Estimates, from a fitted model

For each compound: ML-estimated atomic volume [Å³/atom]; ML-estimated formation enthalpy [eV/atom]; ML-estimated thermal conductivity [W/(m K)]; ML-estimated bulk modulus [GPa]; ML-estimated Youngs modulus [gigapascals]
MnH4C6N2O2 [Pnma] is 11.65, -0.30, 2.64, 24.3, 30.6
K2SeH6SO10 is 12.27, -1.38, 0.92, 23.3, 26.7
Ca2Ta4V4SnO23 is 14.10, -2.80, 2.40, 88, 105
Eu2Cu2GeS5 [C2/m] is 21.2, -1.27, 1.50, 55, 72
GdBiSi2O7 is 13.13, -2.89, 1.74, 108, 129
NRh2 is 11.47, 0.13, 24.7, 262, 201
LaCd2Cu is 22.8, -0.30, 17.1, 59, 60
O14STe4Y2 is 14.52, -1.97, 1.19, 48.0, 66
Pb0.6Sr0.4Zr0.475Ti0.525O3 is 13.18, -2.96, 1.75, 109, 146
Ba2PN3 is 17.05, -1.15, 2.80, 84, 94
Ta7W3B8 is 11.55, -0.69, 43.9, 311, 531
SrLa2B2As6S22 is 23.9, -0.67, 1.13, 27.4, 31.9
Cs2Cr2NiH4O10 is 14.40, -1.56, 1.46, 25.9, 35.4
ScZn3 is 16.45, -0.39, 40.2, 88, 128
PH9RuC2S2O5 is 10.80, -0.79, 1.54, 15.6, 21.6
Cs2H5C7Cl2O3F is 15.29, -0.75, 1.22, 11.8, 14.8
RbRuO2 [C2/c] is 17.03, -1.32, 3.55, 61, 68
Li3Lu2Nb7Co6 is 15.83, -0.10, 18.4, 134, 117
IrC5O2K4H6Cl is 15.19, -0.72, 1.22, 19.1, 22.7
Sm4Se3N2 is 23.8, -2.02, 2.72, 69, 90
Ta3(As2O7)2 is 14.19, -2.19, 2.74, 42.9, 77
Li2Te5MoO19 is 12.25, -1.31, 2.92, 73, 125
ReH5P5ClNO4 is 14.43, -0.94, 1.93, 19.2, 31.8
RbIn5Se8 is 29.7, -0.76, 0.90, 24.7, 33.6